These calculated values have been blurred a little, so none is exact

* quartz-type GeO2, Pt_i with charge +2: approximate HSE06 migration barrier (along [0 0 1]) 1.65 eV
* WSe2, interstitial Ti atom in the +1 charge state, bulk 2H, unpaired electrons: 3: approximate r2SCAN rate-limiting migration barrier (within the (0 0 1) plane) 0.63 eV
* 4H-SiC, substitutional O on the C site directly beside one Ge atom in place of a host Si atom: approximate HSE06 E_B (neutral) 0.62 eV
* monoclinic HfO2, C_O-N_O complex: approximate HSE06 (remark: C_O–N_O(+7) may not be converged; the host may rearrange around C_O–N_O(+5); a level of C_O–N_O may be missing) E_C − ε(+7/+5) 5.16 eV
* quartz (SiO2) (space group P3221), As_Si-N_O complex: approximate HSE06 binding energy when E_F lies at the valence band's top -0.85 eV
* HfZrO4 (space group Pc), extra H atom between lattice sites in the first coordination shell of the O vacancy, an ordered alloy: approximate HSE06 (remark: the atom fills the vacancy) ε(+3/+1) referenced to the valence band edge 2.71 eV
* GaN (space group P63mc), Cr interstitial, q = +3, wurtzite, unpaired electrons: 3: approximate HSE06 migration barrier (within the (0 0 1) plane) 2.77 eV
* α-Al2O3, first-neighbour pair formed by C on the Al sublattice and the O vacancy: approximate HSE06 (remark: C_Al–v_O(-1) can rearrange into a lower defect; C_Al–v_O(-2) can rearrange into a lower defect; C_Al–v_O can rearrange into a lower defect) E_C − ε(-1/-2) 1.56 eV